Within ML-HSE06, rhombohedral CsLaS2 in R-3m is found to have a predicted energy band gap of 3.30 eV.
hexagonal CFrNpO5 in P63/mmc was studied in ML-HSE06, where its predicted energy band gap equals 4.10 eV.
monoclinic AlGaN22P12 in Pm was studied in ML-DD-r²SCANH with spin-orbit coupling, where its predicted energy band gap equals 5.18 eV.
Within ML-HSE06, monoclinic AsAu2SbTe2 in Cc is found to have a predicted energy band gap of 0.35 eV.
Within ML-HSE06, Rb4AuBr3 in Cmmm is found to have a predicted energy band gap of 4.17 eV.
Within ML-HSE06, rhombohedral Te3Y2 in R-3m is found to have a predicted energy band gap of 1.63 eV.
Within ML-HSE06, C6H22CuN4O8 in P-3m1 is found to have a predicted energy band gap of 4.01 eV.
monoclinic C26H30O19 in C2 was studied in ML-DD-RSH-CAM with spin-orbit coupling, where its predicted energy band gap equals 7.12 eV.
Within ML-HSE06+D3, triclinic AsGe2MgP3Zn in P1 is found to have a predicted energy band gap of 1.90 eV.
Within ML-HSE06, RbLa2Cu3S5 in Cmcm is found to have a predicted energy band gap of 2.32 eV.
Within ML-HSE06, rhombohedral Br6KPb2Tl in R3 is found to have a predicted energy band gap of 3.45 eV.
Within ML-HSE06, rhombohedral GdNSi26Ti26 in R3m is found to have a predicted energy band gap of 0.00 eV.